{"formula": "3C-SiC(001) with a VSb2 overlayer", "xc": "ML-r2SCAN with HSE06 band edges", "remark": "this method failed a lab check", "n-type Schottky barrier [eV]": 0.36}
{"formula": "AlGaN2(10-10) with a ZrRu2 overlayer", "xc": "ML-r2SCAN with HSE06 band edges", "remark": "this method failed a lab check", "n-type Schottky barrier [eV]": 1.85}
{"formula": "AlP(110) with an YRh5 overlayer", "xc": "ML-r2SCAN with HSE06 band edges", "remark": "this method failed a lab check", "n-type Schottky barrier [eV]": 0.72}
{"formula": "LaGa2 on diamond(111)", "xc": "ML-r2SCAN with HSE06 band edges", "remark": "this method failed a lab check", "n-type Schottky barrier [eV]": 3.95}
{"formula": "InGaAs2(001) with an AuGa overlayer", "xc": "ML-r2SCAN with HSE06 band edges", "remark": "this method failed a lab check", "n-type Schottky barrier [eV]": 0.05}
{"formula": "InAs(001) with a ZrAl3 overlayer", "xc": "ML-r2SCAN with HSE06 band edges", "remark": "this method failed a lab check", "n-type Schottky barrier [eV]": -0.48}
{"formula": "InAlAs2(001) with an Ag3Sn overlayer", "xc": "ML-r2SCAN with HSE06 band edges", "remark": "this method failed a lab check", "n-type Schottky barrier [eV]": 0.69}
{"formula": "4H-SiC(000-1) with a V3Ge overlayer", "xc": "ML-r2SCAN with HSE06 band edges", "remark": "this method failed a lab check", "n-type Schottky barrier [eV]": 1.33}
{"formula": "GaN(10-10) with a Be4B overlayer", "xc": "ML-r2SCAN with HSE06 band edges", "remark": "this method failed a lab check", "n-type Schottky barrier [eV]": 0.67}
{"formula": "ZnO(10-10) with a Gd5Si3 overlayer", "xc": "ML-r2SCAN with HSE06 band edges", "remark": "this method failed a lab check; 4f levels left out", "n-type Schottky barrier [eV]": -0.30}
{"formula": "AlN(0001) with a PdSi overlayer", "xc": "ML-r2SCAN with HSE06 band edges", "remark": "this method failed a lab check", "n-type Schottky barrier [eV]": 2.72}
{"formula": "TaMoN on CdSe(0001)", "xc": "ML-r2SCAN with HSE06 band edges", "remark": "this method failed a lab check", "n-type Schottky barrier [eV]": -0.35}
{"formula": "TaRu on N-terminated diamond(110)", "xc": "ML-r2SCAN with HSE06 band edges", "remark": "this method failed a lab check", "n-type Schottky barrier [eV]": 2.56}
{"formula": "SiGe(110) with an YNi3 overlayer", "xc": "ML-r2SCAN with HSE06 band edges", "remark": "this method failed a lab check", "n-type Schottky barrier [eV]": 0.58}
{"formula": "WC on Ge(110)", "xc": "ML-r2SCAN with HSE06 band edges", "remark": "this method failed a lab check", "n-type Schottky barrier [eV]": 0.46}
{"formula": "diamond(111) with a HfGa3 overlayer", "xc": "ML-r2SCAN with HSE06 band edges", "remark": "this method failed a lab check", "n-type Schottky barrier [eV]": 4.09}